compound  symmetry  case  theory  remark  result
orthorhombic Ni5Sn3 (110)  Cmmm, orthorhombic  -  ML-DFT (r2SCAN)  -  work function 4.57 eV
monoclinic CuInO(AsO4)  C2/c, monoclinic  neutral missing O atom (v(O)), in the oxygen-rich limit  ML-DFT (r2SCAN)  -  defect formation energy 2.41 eV
tetragonal SrNbIr2Al (100)  I-4m2, tetragonal  -  ML-DFT (r2SCAN)  -  adsorption energy of OOH by r2SCAN 1.56 eV
In0.5625Ga0.4375P/MgS on InP(001)  -  -  ML-HSE06+SOC  this method failed a lab check  electron barrier from the first layer into the second 0.79 eV
orthorhombic Zr3Mn2Ge6  Pmmn, orthorhombic  -  ML-DFT (r2SCAN)  -  bulk modulus 109 GPa
SrS(100) on a CuGaSe2(101) substrate  -  -  ML-r²SCAN+rVV10 with HSE06 band edges  -  valence offset (film less substrate) -0.82 eV
Si0.46875Ge0.46875Sn0.0625/Si on Si0.1875Ge0.8125(001)  -  -  ML-HSE06+SOC  this method failed a lab check  hole barrier from the first layer into the second 0.29 eV
X2-Dy2SiO5  -  -  ML-r²SCAN+rVV10  -  energy of formation -3.72 eV/atom
glassy Ge0.3As0.26Se0.44  -  -  ML-r²SCAN+rVV10  a learned potential made the glass  Young's modulus 24.4 GPa
tetragonal Na2PdH4 (201)  P4_2/mnm, tetragonal  from the bulk band edges  ML-r²SCAN+rVV10  -  ionization energy 5.27 eV
glassy SiScTiOxNy (Si:Sc:Ti = 79:17:4, O:N = 77:23)  -  -  ML-hybrid DFT (HSE06)  a learned potential made the glass  estimated gap with tail states 3.96 eV
cubic RuSi  P2_13, cubic  Al incorporated on the Si sublattice (Al(Si))  ML-hybrid DFT (HSE06)  further charges may be stable  transition level above valence band (0/-1) 0.01 eV
orthorhombic Ta2Tl2Cr4O13  Imma, orthorhombic  -  ML-DFT (r2SCAN)  -  shear modulus 95 GPa
Ca3BAs3  P4/mmm  (110) surface, from the bulk band edges  ML-hybrid DFT (HSE06)  -  ionization energy 3.64 eV
glassy SiTiAlOxNy (Si:Ti:Al = 59:28:13, O:N = 94:6)  -  -  ML-hybrid DFT (HSE06)  a learned potential made the glass  estimated gap with tail states 3.87 eV
β-Al0.75In0.5Ga0.75O3/β-(Al0.75In0.25)2O3 on β-Al0.5In0.25Ga1.25O3(010)  -  -  an ML model of a dielectric-dependent hybrid+SOC  this method failed a lab check  hole barrier from the first layer into the second 0.28 eV